{"compound": "bilayer La2GeI2", "method": "ML-r²SCAN+rVV10", "remark": "this method failed a lab check", "reversible work of separation per unit interface area [J/m²]": 0.197}
{"compound": "bilayer SbVS₄", "method": "ML-r²SCAN+rVV10", "remark": "this method failed a lab check", "reversible work of separation per unit interface area [J/m²]": 0.283}
{"compound": "bilayer NiAsSe3", "method": "ML-r²SCAN+rVV10", "remark": "this method failed a lab check", "reversible work of separation per unit interface area [J/m²]": 0.311}
{"compound": "bilayer Hf₅P₂Te₄", "method": "ML-r²SCAN+rVV10", "remark": "this method failed a lab check", "reversible work of separation per unit interface area [J/m²]": 0.379}
{"compound": "bilayer Zr₂CS₂", "method": "ML-r²SCAN+rVV10", "remark": "this method failed a lab check", "reversible work of separation per unit interface area [J/m²]": 0.316}
{"compound": "bilayer PtTeS", "method": "ML-r²SCAN+rVV10", "remark": "this method failed a lab check", "reversible work of separation per unit interface area [J/m²]": 0.359}
{"compound": "bilayer CdSn₂O₂Cl₂", "method": "ML-r²SCAN+rVV10", "remark": "this method failed a lab check", "reversible work of separation per unit interface area [J/m²]": 0.337}
{"compound": "bilayer SnSeS", "method": "ML-r²SCAN+rVV10", "remark": "this method failed a lab check", "reversible work of separation per unit interface area [J/m²]": 0.250}
{"compound": "bilayer CrAgP2Se6", "method": "ML-r²SCAN+rVV10", "remark": "this method failed a lab check", "reversible work of separation per unit interface area [J/m²]": 0.262}
{"compound": "bilayer CdBi2S4", "method": "ML-r²SCAN+rVV10", "remark": "this method failed a lab check", "reversible work of separation per unit interface area [J/m²]": 0.409}
{"compound": "bilayer AlSiTe₃", "method": "ML-r²SCAN+rVV10", "remark": "this method failed a lab check", "reversible work of separation per unit interface area [J/m²]": 0.246}
{"compound": "bilayer PdCl₂", "method": "ML-r²SCAN+rVV10", "remark": "this method failed a lab check", "reversible work of separation per unit interface area [J/m²]": 0.258}
{"compound": "bilayer SrCeBr6", "method": "ML-r²SCAN+rVV10", "remark": "this method failed a lab check", "reversible work of separation per unit interface area [J/m²]": 0.288}
{"compound": "bilayer LuHCl", "method": "ML-r²SCAN+rVV10", "remark": "this method failed a lab check", "reversible work of separation per unit interface area [J/m²]": 0.236}
{"compound": "bilayer YAgP₂Se₆", "method": "ML-r²SCAN+rVV10", "remark": "this method failed a lab check", "reversible work of separation per unit interface area [J/m²]": 0.249}
{"compound": "bilayer ThTe3", "method": "ML-r²SCAN+rVV10", "remark": "this method failed a lab check", "reversible work of separation per unit interface area [J/m²]": 0.294}
{"compound": "bilayer MnAs₂S₄", "method": "ML-r²SCAN+rVV10", "remark": "this method failed a lab check", "reversible work of separation per unit interface area [J/m²]": 0.299}
{"compound": "bilayer Ta₃SGe₇", "method": "ML-r²SCAN+rVV10", "remark": "this method failed a lab check", "reversible work of separation per unit interface area [J/m²]": 0.420}
{"compound": "bilayer CoVS₄", "method": "ML-r²SCAN+rVV10", "remark": "this method failed a lab check", "reversible work of separation per unit interface area [J/m²]": 0.376}
{"compound": "bilayer WSe₂", "method": "ML-r²SCAN+rVV10", "remark": "this method failed a lab check", "reversible work of separation per unit interface area [J/m²]": 0.350}
{"compound": "bilayer BiS₂O₅(OH)", "method": "ML-r²SCAN+rVV10", "remark": "this method failed a lab check", "reversible work of separation per unit interface area [J/m²]": 0.319}
{"compound": "bilayer Ta₃IrSe₈", "method": "ML-r²SCAN+rVV10", "remark": "this method failed a lab check", "reversible work of separation per unit interface area [J/m²]": 0.342}
{"compound": "bilayer CrOI", "method": "ML-r²SCAN+rVV10", "remark": "this method failed a lab check", "reversible work of separation per unit interface area [J/m²]": 0.265}
{"compound": "bilayer ZrOsS₄", "method": "ML-r²SCAN+rVV10", "remark": "this method failed a lab check", "reversible work of separation per unit interface area [J/m²]": 0.328}
{"compound": "bilayer VCl₂", "method": "ML-r²SCAN+rVV10", "remark": "this method failed a lab check", "reversible work of separation per unit interface area [J/m²]": 0.203}
{"compound": "bilayer MgCl₃", "method": "ML-r²SCAN+rVV10", "remark": "this method failed a lab check", "reversible work of separation per unit interface area [J/m²]": 0.183}
{"compound": "bilayer NaB(OH)₄", "method": "ML-r²SCAN+rVV10", "remark": "this method failed a lab check", "reversible work of separation per unit interface area [J/m²]": 0.563}
{"compound": "bilayer AgInI₄O₁₂", "method": "ML-r²SCAN+rVV10", "remark": "this method failed a lab check", "reversible work of separation per unit interface area [J/m²]": 0.777}
{"compound": "bilayer SbNi2Te2", "method": "ML-r²SCAN+rVV10", "remark": "this method failed a lab check", "reversible work of separation per unit interface area [J/m²]": 0.421}
{"compound": "bilayer HgBr₂", "method": "ML-r²SCAN+rVV10", "remark": "this method failed a lab check", "reversible work of separation per unit interface area [J/m²]": 0.234}
{"compound": "bilayer LuTaSe4", "method": "ML-r²SCAN+rVV10", "remark": "this method failed a lab check", "reversible work of separation per unit interface area [J/m²]": 0.289}
{"compound": "bilayer Na₂MgSi₂O₆(H₂O)₂", "method": "ML-r²SCAN+rVV10", "remark": "this method failed a lab check", "reversible work of separation per unit interface area [J/m²]": 0.413}